A fitted model's guesses for materials that may not exist (not simulated directly).

According to ML-r2SCAN+rVV10 with HSE06 band edges, P-62m CaAgAs(0001) on I4/mmm Na2HgO2(110) has a valence offset (film less substrate) of 3.15 eV. According to ML-r2SCAN+rVV10 with HSE06 band edges, the SiC(110) (F-43m)/Ba2NF(10-14) (R-3m) interface has a valence offset (film less substrate) of -0.32 eV. At the ML-r2SCAN+rVV10 with HSE06 band edges level, the AgAlS2(101) (I-42d)/AlInN2(100) (Pmc21) [wurtzite (11-20)] interface shows a valence offset (film less substrate) of 0.22 eV. At the ML-r2SCAN+rVV10 with HSE06 band edges level, the HfS3(001) (P21/m)/AlP(110) (F-43m) interface shows a valence offset (film less substrate) of -0.56 eV.